ZrTa2N2 [R-3m, no. 166] was studied in ML-PBEsol, where its shear modulus equals 126 GPa. Within ML-DD-RSH-CAM, F on O's site in GaVSi7O18 [P1] (remark: further charges may be stable) is found to have a transition level above valence band (0/-1) of 6.39 eV. Within ML-r²SCAN, a (011)-oriented Ti3GaGeB4Pd surface [Pmmm, no. 47] is found to have a work function of 4.33 eV. Within ML-HSE06, a N_Sb center in KSb2 [C2/m, no. 12] (remark: further charges may be stable) is found to have a transition level above valence band (0/-1) of 0.65 eV. non-crystalline (Al2O3)0.542(P2O5)0.153(ZrO2)0.305 was studied in ML-r2SCAN with HSE06's shift (remark: a learned potential made the glass; this method failed a lab check), where its estimated Tauc gap equals 5.68 eV. a (10-12)-oriented Ca2Nb2O7 surface [P-31m, no. 162] (from the bulk band edges) was studied in ML-r²SCAN, where its ionization potential equals 7.66 eV. A N_As center in BeAs2 [C2/c, no. 15] (in the growth that favours it most) was studied in ML-r2SCAN with HSE06 band edges (remark: further charges may be stable), where its formation energy with Fermi level in mid gap equals 2.86 eV. Within ML-r2SCAN with HSE06 band edges, a C_As center in InAs [P63mc, no. 186] (in the growth that favours it most) (remark: further charges may be stable) is found to have a formation energy with Fermi level in mid gap of 2.63 eV. Within ML-HSE06, a Br_Se center in Zr3Sn2Se8 [C2/m, no. 12] (remark: further charges may be stable) is found to have a transition level above valence band (+1/0) of 0.88 eV. a (010)-oriented Fe2O(NO3)4 surface [C2/c, no. 15] (from the bulk band edges) was studied in ML-HSE06, where its ionization potential equals 9.28 eV. Within ML-r²SCAN, KGaO2 [C2/c, no. 15] is found to have a bulk modulus of 58 GPa. SrNbO [P21/m, no. 11] was studied in ML-r2SCAN+rVV10, where its formation energy equals -1.83 eV per atom. amorphous Ta69Cu17In14 oxide was studied in ML-r2SCAN+rVV10 (remark: a learned potential made the glass), where its formation energy equals -2.73 eV/atom. ErCd2Co15Pd6 [P-3, no. 147] was studied in ML-r²SCAN, where its bulk modulus equals 157 GPa. Gd8Al7SiO24 [P-1, no. 2] was studied in ML-r²SCAN, where its shear modulus equals 115 GPa. the interface of Ba0.5Pb0.5Zr0.25Hf0.75O3 with KTa0.25Sb0.75O3 on a (001) SrHfO3 substrate was studied in an ML model of a dielectric-dependent hybrid + SOC (remark: this method failed a lab check), where its hole barrier from the first layer into the second equals 0.80 eV. the interface of BiGaO3 with SrGeO3 on a (001) CaTiO3 substrate was studied in an ML model of a dielectric-dependent hybrid + SOC (remark: this method failed a lab check), where its electron barrier from the first layer into the second equals -1.92 eV. La2NiGa [Amm2] was studied in ML-r2SCAN, quasi-harmonic to first order, where its mean linear thermal expansion at 300 K by r2SCAN equals 12.6 10⁻⁶/K. Zr3Au on CdTe(001) was studied in ML-r²SCAN, where its interface energy equals 0.05 J/m². Within ML-r2SCAN+rVV10 with HSE06 band edges, P63/mmc PtSn(10-10) on Fm-3m SrO(100) (remark: this method failed a lab check) is found to have an electron barrier of 2.01 eV. Rb2LaURh4 [P2/m] was studied in ML-r2SCAN+rVV10, where its formation energy equals -0.28 eV per atom. Within ML-r2SCAN+rVV10, K2Na2NpCdI10 [P2/m] (remark: without LO-TO splitting) is found to have a highest zone-center phonon frequency of 182 cm⁻¹. Within ML-r2SCAN+rVV10, a (110)-oriented Ca6Au2Ga surface [Fmmm, no. 69] is found to have a work function of 2.90 eV. Si on Ga's site in Ga3AlO6 [R-3] was studied in ML-DD-RSH-CAM (remark: further charges may be stable), where its transition level above valence band (+1/0) equals 6.75 eV. Li2GaF8 [C2/m, no. 12] was studied in ML-HSE06, where its estimated band gap equals 3.58 eV. a (010)-oriented La4In10Ir3Rh3 surface [Ibam, no. 72] was studied in ML-r²SCAN, where its work function equals 3.73 eV. Within ML-r²SCAN, ordered LiMg0.5Hg0.375Cd0.125P [P-4, no. 81] is found to have an electronic permittivity by r2SCAN of 8.6. Within ML-r2SCAN+rVV10 with HSE06 band edges, a film of Zn3P2(001) on P(010) is found to have a valence offset (film less substrate) of 0.06 eV. Within ML-r2SCAN+rVV10 with HSE06 band edges, a film of Mg4Ta2O9(0001) on PtGeSe(010) is found to have a valence offset (film less substrate) of -0.55 eV. SrRuSi [P4/nmm, no. 129] was studied in ML-r²SCAN, where its estimated band gap equals 0.00 eV. Na3RhF6 [C2/m] was studied in ML-r²SCAN, where its mean electron effective mass equals 7.2 electron masses. Within an ML model of a dielectric-dependent hybrid + SOC, the interface of Ca0.5Pb0.5ZrO3 with CaSnO3 on a (001) K0.5Na0.5Ta0.75Nb0.25O3 substrate (remark: this method failed a lab check) is found to have a hole barrier from the first layer into the second of 1.90 eV.